Values estimated by a neural network (not calculations):

At the ML-r2SCAN level, the (1 0 0) Ba3Np3Tl2BiO15 surface [Pm] (from the bulk band edges) shows an ionization energy of 4.71 eV. At the ML-r2SCAN level, the (1 0 1) facet of CaGa2O4 (calcium gallate) [Pnma] (from the bulk band edges) shows an ionization energy of 7.65 eV.